Every entry in this file is a machine-learned estimate of what the listed functional would return, not a calculated or measured result. Some random noise has been added.

ML-estimated r2SCAN predicts the bulk-to-interface segregation energy for the O interstitial at the interface of W on SiGe(110) (remark: an idealized interface) to be -1.15 eV.
For the interfacial segregation energy for interstitial Ti at the junction of Zn and Si(110) (remark: an idealized interface), the ML-estimated r2SCAN value is about -1.81 eV.
Result for the Cu(111)-on-WSi2(001) (molybdenum disilicide structure) interface carrying C at a dose of 1.2e15 cm^-2 (remark: not checked against measurements), ML-estimated r2SCAN level, relaxed work of separation (impurity left on the energetically preferred surface): 0.88 J/m².
System: F at a site normally held by As and interstitial Ru on neighbouring sites in In0.5Ga0.5As, with In and Ga in alternate (001) planes (the real alloy is mostly random); functional: ML-estimated HSE06; neutral-state binding energy: 1.6 eV.
Next is one Cr atom in place of a host Si atom directly beside one Ta atom in place of a host Si atom in SiGe (F-43m), where ML-estimated HSE06 puts the binding energy (energy released when two neutral defects form a neutral pair) at 1.31 eV.
Density functional theory with ML-estimated r2SCAN puts the bulk-to-interface segregation energy for the Zr_i defect where Zn meets Si(110) (remark: an idealized interface) at -2.6 eV.
The predicted pair stabilization energy (energy saved by combining two neutral defects into a neutral complex) for the 1NN complex of Zr occupying one Ge site with the Nb interstitial in Ge (Fd-3m), using ML-estimated HSE06, is about 1.88 eV.
As for the WSi2/SiGe(001) interface with an interstitial Ni atom (remark: an idealized interface), the energy of segregation (dopant at the optimal interface site minus dopant in the semiconductor) with ML-estimated r2SCAN comes out at -1.51 eV.
Question: For a vacancy decorated with one Be on adjacent substitutional sites in germanium after capturing one Ni atom in an interstitial position (remark: all defects neutral), what is the incremental interstitial binding energy in ML-estimated HSE06? Answer: 3.2 eV.
We report the ML-estimated HSE06 pair binding energy (neutral charge states, negative if unbound) for a defect pair in monoclinic ZrO2 with Ru at a site normally held by Zr next to Pt substituting for Zr as 0.4 eV.
ML-estimated HSE06 pair dissociation energy (energy needed to split the neutral pair into isolated neutral defects) for a complex of interstitial Zn and the Co interstitial at nearest-neighbour separation in SnO (P4/nmm): 1.4 eV.
For an extra H atom between lattice sites located at the Ge(001)/HfSn boundary (remark: an idealized interface), we find the ML-estimated r2SCAN interface segregation energy to be about -1.7 eV.
For a system consisting of N at a site normally held by C directly beside Pt substituting for C in C (Fd-3m), the ML-estimated HSE06 neutral-state binding energy is 4.3 eV.
Density functional theory with ML-estimated r2SCAN+rVV10 puts the relaxed work of separation for the interface between Cu(001) and litharge-type SnO(001) containing H at 13.9 atoms per nm² (remark: this method failed a lab check: a work of adhesion's change between two substrates) at 0.49 J/m².
[ML-estimated r2SCAN] The relaxed interfacial work of separation for the CuAu(101)/rock salt-type NaF(001) interface with C at an areal density of 8.8 nm^-2 (remark: not checked against measurements) is about 0.1 J/m2.
For the dopant segregation energy for N at a site normally held by Si at the interface of Si(111) with an overlayer of WGe2 (remark: an idealized interface), the ML-estimated r2SCAN value is about -1.4 eV.
The ML-estimated r2SCAN prediction for the interfacial work of separation of Cu(001) on rutile-type MgF2(110) with a sheet density of 1.0e15 O atoms per cm² trapped beneath the film (remark: not checked against measurements) is 0.64 J/m².
At the ML-estimated HSE06 level, the binding energy for the nearest-neighbour configuration of B at an interstitial site and Sr on the Ge sublattice in SiGe (remark: all defects neutral) is 3.4 eV.
